Properties predicted by machine learning (not first-principles results):

[ML-r2SCAN, quasi-harmonic to first order] WV₂C in P6₃/mmc: mean linear thermal expansion at 300 K by r2SCAN = 5 10⁻⁶/K
[ML-r2SCAN+U] Mo₂Nd₂O₇ in I4₁/a: mean linear thermal expansion at 300 K = 9 ppm/K
[ML-DFT-r2SCAN] La2HoGe2 in I41/amd: mean linear thermal expansion at 300 K = 10 ppm/K
[ML-DFT-r2SCAN] CrSmB₄ in Pbam: mean linear thermal expansion at 300 K = 6 ppm/K
[ML-r2SCAN, quasi-harmonic to first order] Co₂ZnAl in P2₁/m: mean linear thermal expansion at 300 K by r2SCAN = 12 10⁻⁶/K
[ML-r2SCAN, quasi-harmonic to first order] InLa₃N in Pm3̄m: mean linear thermal expansion at 300 K by r2SCAN = 9 10⁻⁶/K
[ML-r2SCAN, quasi-harmonic to first order] TiMg in P4/mmm: mean linear thermal expansion at 300 K by r2SCAN = 13 10⁻⁶/K
[ML-r2SCAN, quasi-harmonic to first order] YRhSb in P-62m: mean linear thermal expansion at 300 K by r2SCAN = 12 10⁻⁶/K
[ML-r2SCAN+rVV10, quasi-harmonic to first order] In₃Pb in Pm3̄m: mean linear thermal expansion at 300 K by r2SCAN = 25 10⁻⁶/K
[ML-r2SCAN+rVV10, quasi-harmonic to first order] RuSn₃Ga₅InZr₁₀ in P6̄2m: mean linear thermal expansion at 300 K by r2SCAN = 9 10⁻⁶/K
[ML-DFT-r2SCAN] Pt₂LaSi₂ in P4/mbm: mean linear thermal expansion at 300 K = 11 ppm/K
[ML-r2SCAN, quasi-harmonic to first order] Pd₁₀FeIn₂Sc in P4/mmm: mean linear thermal expansion at 300 K by r2SCAN = 13 10⁻⁶/K
[ML-DFT-r2SCAN] CuHf₃Li₂SrO₉ in P6̄: mean linear thermal expansion at 300 K = 10 ppm/K
[ML-r2SCAN, quasi-harmonic to first order] HfMn4B2 in Cmmm: mean linear thermal expansion at 300 K by r2SCAN = 10 10⁻⁶/K
[ML-r2SCAN+rVV10, quasi-harmonic to first order] Mo₇MgNa₉Cs₇Se₂S₂₈ in P6₃/mmc: mean linear thermal expansion at 300 K by r2SCAN = 25 10⁻⁶/K
[ML-r2SCAN, quasi-harmonic to first order] Al₂Ti₆Hf₃C₅N in I4̄m2: mean linear thermal expansion at 300 K by r2SCAN = 6 10⁻⁶/K
[ML-r2SCAN, quasi-harmonic to first order] Rb₂PoTe₃O₁₂ in R3̄m: mean linear thermal expansion at 300 K by r2SCAN = 8 10⁻⁶/K
[ML-r2SCAN, quasi-harmonic to first order] Ga₃Nb₅ in I4/mcm: mean linear thermal expansion at 300 K by r2SCAN = 8 10⁻⁶/K
[ML-DFT-r2SCAN] Cd2GeO4 in Fd-3m: mean linear thermal expansion at 300 K = 7 ppm/K
[ML-r2SCAN+rVV10] Bi₂InK₉Te₃S₁₅ in P3m1: mean linear thermal expansion at 300 K = 22 ppm/K
[ML-r2SCAN+U] AlNaSi₃O₈ in I4/mmm: mean linear thermal expansion at 300 K = 4 ppm/K
[ML-r2SCAN+rVV10, quasi-harmonic to first order] ordered Na₂.₂₅Li₀.₇₅Sb in Cm: mean linear thermal expansion at 300 K by r2SCAN = 32 10⁻⁶/K
[ML-r2SCAN, quasi-harmonic to first order] Gd₂MgSiPdO₇ in P4₂/mmc: mean linear thermal expansion at 300 K by r2SCAN = 7 10⁻⁶/K
[ML-DFT-r2SCAN] Co₇Pr₂B₃ in P6/mmm: mean linear thermal expansion at 300 K = 11 ppm/K